ML estimates for possibly hypothetical materials (not calculations).

At the ML-r2SCAN level, W2TaScC4 (R-3m, #166) shows a resistivity ρ at 300 K of 58 micro-ohm cm.